| Formula | Symmetry | Case | Functional | Remark | Result |
|---|---|---|---|---|---|
| rhombohedral BaGe$_2$O$_2$N$_2$ | R3, rhombohedral | (10-11) surface, from the bulk band edges | ML-DFT-HSE06 | - | ionization potential 5.75 eV |
| orthorhombic MnGeO$_4$ | Pmmm, orthorhombic | - | ML-DFT-r2SCAN | without LO-TO splitting | top optical phonon 822 cm⁻¹ |
| monoclinic BaHfP$_2$O$_8$ | C2/m, monoclinic | (100) surface, from the bulk band edges | ML-DFT-r2SCAN | - | ionization potential 9.35 eV |
| monoclinic Nd$_8$O$_9$S$_3$ | P2$_1$/m, monoclinic | (201) surface | ML-DFT-r2SCAN | - | surface energy 0.83 J/m² |
| YCu5 on In2AsP(001) | - | - | ML-DFT-r2SCAN | - | interface energy -0.08 J/m² |
| Bi$_{0.5}$Y$_{0.5}$LuO$_3$/KSb$_{0.5}$Ta$_{0.5}$O$_3$ interface, coherently strained to (001)-oriented LaAl$_{0.25}$Y$_{0.75}$O$_3$ | - | - | an ML model of a dielectric-dependent hybrid + spin-orbit coupling | this method failed a lab check | hole barrier from the first layer into the second 1.16 eV |
| tetragonal Ba$_2$Sr$_2$O$_7$ | P4/mmm, tetragonal | - | ML-r2SCAN+rVV10 | - | estimated band gap 2.47 eV |
| Cu$_3$Au(111) on top of LiYF$_4$(112) | - | - | ML-r2SCAN+rVV10 with HSE06 band edges | - | electron barrier 4.36 eV |
| amorphous MgO-SiO$_2$-Al$_2$O$_3$-Ta$_2$O$_5$ (26.9 mol% SiO$_2$, 5.4 mol% Al$_2$O$_3$ and 2.2 mol% Ta$_2$O$_5$, balance MgO) | - | - | ML-DFT-r2SCAN | a learned potential made the glass | formation energy -2.94 eV/atom |
| triclinic C$_8$H$_{16}$N$_2$O$_8$Te$_2$ | P-1, triclinic | - | ML-r2SCAN+rVV10 | - | mean electron mass 3.1 electron masses |
| monoclinic GaInSr$_5$O$_9$ | C2/m, monoclinic | - | ML-DFT-r2SCAN | without LO-TO splitting | top optical phonon 754 cm⁻¹ |
| amorphous SiO$_2$/HfO$_2$ with a mixed-oxide dipole layer (75% Ta, 25% Ac) | - | - | ML-DFT-r2SCAN | a learned potential made the glass; this method failed a lab check; the HfO2 is largely crystalline | threshold shift -0.271 V |